Values estimated by a neural network for materials that may not exist.

Os(0001) in contact with WB(110) by ML-r²SCAN+rVV10 (remark: this method failed a lab check) → work of separation 4.79 J/m²
Sb(0001) in contact with Al-terminated Ta2AlC(0001) by ML-r²SCAN+rVV10 (remark: this method failed a lab check) → work of separation 1.04 J/m²